(321)-oriented Ca₄Pt₇Ga₆ surface in Im3̄m, #229 by an ML model of the study of adsorption in HSE06+D4 (starting from r²SCAN's structures) -> O adsorption energy (HSE06+D4) -0.91 eV